formula  theory  remark  electron barrier [eV]
ML Sb2Te3/NbC (100)  ML-r²SCAN+rVV10 with HSE06 band edges  this method failed a lab check  -0.4